1. monoclinic PdLa8Ge2 (space group C2/m): ML-r2SCAN volume 30.9 Å³ per atom
2. rhombohedral Pt4Sr3 (space group R-3): ML-r2SCAN volume 23.7 Å³ per atom
3. K5SbS4Br2 (space group Pc): ML-r²SCAN+rVV10 volume 31.7 Å³ per atom
4. SrAu2Si2 (space group I4/mmm): ML-r2SCAN volume 20.0 Å³ per atom
5. triclinic Ga2Ba6N6H3Se (space group P-1): ML-SCAN volume 20.3 Å³ per atom
6. tetragonal Hg6Te5S (space group P-421m): ML-r²SCAN+rVV10 volume 33.1 Å³ per atom
7. Mg2Pd8Pt3 (space group P-1): ML-r2SCAN volume 15.2 Å³ per atom
8. tetragonal Ga5PtHf (space group P4/mmm): ML-r2SCAN volume 17.2 Å³ per atom
9. orthorhombic AuSc4C2 (space group Cmcm): ML-r2SCAN volume 16.6 Å³ per atom
10. ErRu2P2 (space group I4/mmm): ML-r²SCAN+rVV10 volume 15.3 Å³ per atom
11. orthorhombic SrLiN (space group Pnma): ML-r2SCAN volume 16.9 Å³ per atom
12. tetragonal ZrMn2F8 (space group I-4): ML-r²SCAN+U volume 12.2 Å³ per atom
13. trigonal RbTaP2O8 (space group P-3): ML-r2SCAN volume 15.8 Å³ per atom
14. tetragonal Au2CuPd5 (space group I4/mmm): ML-r2SCAN volume 15.1 Å³ per atom
15. orthorhombic Ir2ReV (space group Cmmm): ML-r2SCAN volume 14.0 Å³ per atom
16. orthorhombic Zn2Au4Dy3 (space group Amm2): ML-r²SCAN+rVV10 volume 20.2 Å³ per atom